| formula | space group | theory | result |
|---|---|---|---|
| (110)-oriented tetragonal BaAl18Co4S28 surface | P-421m | an ML model of the study of adsorption in HSE06+D4 (starting from r2SCAN's structures) | energy change on hydrogen adsorption using the HSE06 hybrid functional with Grimme's D4 dispersion -0.8 eV |
| (100)-oriented tetragonal ZnLa2O4 surface | I-42d | ML-RPBE | ΔE_S (RPBE) 0.0 eV |
| (11-22)-oriented hexagonal Ca6CdBi surface | P-6m2 | ML-RPBE | ΔE_H (RPBE) -0.7 eV |
| (110)-oriented tetragonal Sc2Mn2Ni3Ge3 surface | P4mm | an ML model of the study of adsorption in HSE06 (starting from r2SCAN+rVV10's structures) | H adsorption energy (HSE06) -0.9 eV |